formula, symmetry, system, method, remark, result
Sr6AlSe5, P-1, -, ML-r²SCAN+rVV10, -, shear modulus G 24 GPa
ordered GeTe0.25S0.75, P-1, temperature: 300 K, ML-r2SCAN, -, isotopically pure κph 2.6 W/m-K
ZrInPdRh, P-6, -, ML-r2SCAN, -, shear modulus G 45 GPa
Zr in Co at 400 K, -, -, ML-r2SCAN, -, free energy of grain boundary segregation -1.0 eV
Nb3MoS6, P6_322, -, ML-r2SCAN, -, Drude plasma frequency 1.0 eV
InSc3S6, I4_1/amd, -, ML-HSE06, -, ΔHf -1.8 eV/atom
PrRh2Sn2, I4/mmm, -, ML-r2SCAN, 4f levels left out, estimated bandgap 0.0 eV
Ta5Ti13B21Pt2Au3, C2/m, -, ML-r2SCAN, -, Drude plasma frequency 2.5 eV
MnPt3O8, R-3m, -, ML-r²SCAN+rVV10, -, electron effective mass m* 1.9 m_e
"amorphous gallium-germanium-tellurium-selenium (7 at.% Ga, 26 at.% Ge, 30 at.% Te and 37 at.% Se)", -, -, ML-r²SCAN+D3, a learned potential made the glass, formation energy -0.1 eV/atom
amorphous Si91Zr9 oxynitride with 83% N, -, -, ML-r²SCAN with HSE06's shift, a learned potential made the glass; this method failed a lab check, estimated Tauc optical gap 3.6 eV
ABW-type RbAlSiO4, -, nickel-for-silicon substitution (Ni(Si)), ML-HSE06, further charges may be stable, (0/-) defect level above the top of the valence band 2.0 eV
film of FeGe on InAlAs2(001), -, -, ML-r²SCAN with HSE06 band edges, this method failed a lab check, electron Schottky barrier 0.6 eV
monolayer GeSe in contact with ZrSiSe, -, -, ML-r²SCAN+rVV10 with HSE06 band edges, this method failed a lab check, electron Schottky barrier 1.5 eV
cubic C(110)/Sb2AsS2(20-1) interface, -, -, ML-r²SCAN+rVV10 with HSE06 band edges, -, barrier height for holes going from C to Sb2AsS2 -1.7 eV
Au3GaSn (100), C2/m, -, ML-r2SCAN, -, work function Φ 4.5 eV